Estimated by a model fitted to DFT

{"formula": "film of Pt3Sn(111) on Li2SiO3(100) (lithium metasilicate type)", "xc": "ML-r2SCAN+rVV10", "remark": "this method failed a lab check: a work of adhesion's change between two substrates", "separation work [J m⁻²]": 0.6}
{"formula": "C15 PrPt2(100) on top of rhombohedral YI3(0001)", "xc": "ML-r2SCAN+rVV10", "remark": "this method failed a lab check: work of separation", "ideal work of separation (W_sep) [J m⁻²]": 0.6}
{"formula": "face-centered cubic Pd(110) on top of cubic YN(100)", "xc": "ML-r2SCAN+rVV10", "remark": "this method failed a lab check: work of separation", "ideal work of separation (W_sep) [J m⁻²]": 2.2}
{"formula": "hexagonal YCu5(11-21) on top of orthorhombic FeAl3Si2(110)", "xc": "ML-r2SCAN+rVV10", "ideal work of separation (W_sep) [J m⁻²]": 3.3}
{"formula": "hexagonal Mg(0001) on top of hexagonal MoTe2(0001)", "xc": "ML-r2SCAN+rVV10", "remark": "this method failed a lab check: work of separation", "ideal work of separation (W_sep) [J m⁻²]": 0.4}
{"formula": "Cmcm Y3Ge4(001) on P63mc CdSe(10-10)", "xc": "ML-r2SCAN+rVV10", "remark": "this method failed a lab check: work of separation", "ideal work of separation (W_sep) [J m⁻²]": 1}
{"formula": "A15 W(111) on top of trigonal CaMg2N2(0001)", "xc": "ML-r2SCAN+rVV10", "remark": "this method failed a lab check: work of separation", "ideal work of separation (W_sep) [J m⁻²]": 2.9}
{"formula": "Pm-3m TbHg(100) on Fm-3m ScS(100)", "xc": "ML-r2SCAN+rVV10", "ideal work of separation (W_sep) [J m⁻²]": 1.9}
{"formula": "cubic Laves phase MgCu2(100) on top of cubic KCl(100)", "xc": "ML-r2SCAN+rVV10", "remark": "this method failed a lab check: work of separation", "ideal work of separation (W_sep) [J m⁻²]": 0.3}
{"formula": "cubic YPd3(110) on top of fcc Cu(110)", "xc": "ML-r2SCAN+rVV10", "ideal work of separation (W_sep) [J m⁻²]": 3.2}
{"formula": "Pnma IrSi(101) on Fm-3m ThN(100)", "xc": "ML-r2SCAN+rVV10", "ideal work of separation (W_sep) [J m⁻²]": 2.6}
{"formula": "Cmcm ScGe(010) on Pbam Ru5Si3(010)", "xc": "ML-r2SCAN+rVV10", "ideal work of separation (W_sep) [J m⁻²]": 3.6}
{"formula": "cubic Laves phase MgCu2(100) on top of trigonal CdAs2O6(10-12)", "xc": "ML-r2SCAN+rVV10", "remark": "this method failed a lab check: work of separation", "ideal work of separation (W_sep) [J m⁻²]": 2.8}
{"formula": "tetragonal MnPd(110) on top of orthorhombic Ir2Si(010)", "xc": "ML-r2SCAN+rVV10", "ideal work of separation (W_sep) [J m⁻²]": 3.7}
{"formula": "Fm-3m Al(100) on P-3m1 Nd2O3(0001)", "xc": "ML-r2SCAN+rVV10", "remark": "this method failed a lab check: work of separation", "ideal work of separation (W_sep) [J m⁻²]": 1}
{"formula": "hexagonal BeO(10-10) on top of tetragonal Ca4As2O(001)", "xc": "ML-r2SCAN+rVV10", "ideal work of separation (W_sep) [J m⁻²]": 1.3}
{"formula": "cubic Ca(111) on top of trigonal SnSe2(0001)", "xc": "ML-r2SCAN+rVV10", "remark": "this method failed a lab check: work of separation", "ideal work of separation (W_sep) [J m⁻²]": 2.9}
{"formula": "trigonal HfS2(0001) on top of cubic ThO2(111)", "xc": "ML-r2SCAN+rVV10", "ideal work of separation (W_sep) [J m⁻²]": 0.4}
{"formula": "SiC(100) (F-43m) on top of cubic Si(100)", "xc": "ML-r2SCAN+rVV10", "ideal work of separation (W_sep) [J m⁻²]": 4.2}
{"formula": "Pmc21 AlInN2(100) [wurtzite (11-20)] on P42/nmc HfO2(001)", "xc": "ML-r2SCAN+rVV10", "ideal work of separation (W_sep) [J m⁻²]": 2.1}
{"formula": "film of NiAl(110) on C-terminated Ti3AlC(001) (antiperovskite type)", "xc": "ML-r2SCAN+rVV10", "remark": "this method has passed no lab check, and failed one on pairs that react", "separation work [J m⁻²]": 2.9}
{"formula": "film of Be(0001) on S-terminated Ti2SC(0001) (211 MAX type)", "xc": "ML-r2SCAN+rVV10", "remark": "this method has passed no lab check, and failed one on pairs that react", "separation work [J m⁻²]": 1.5}
{"formula": "orthorhombic ZrSi(010) on top of rhombohedral InF3(10-14)", "xc": "ML-r2SCAN+rVV10", "remark": "this method failed a lab check: work of separation", "ideal work of separation (W_sep) [J m⁻²]": 1.1}
{"formula": "tetragonal WSi2(001) on top of rhombohedral CuInO2(01-12)", "xc": "ML-r2SCAN+rVV10", "remark": "this method failed a lab check: work of separation", "ideal work of separation (W_sep) [J m⁻²]": 2.2}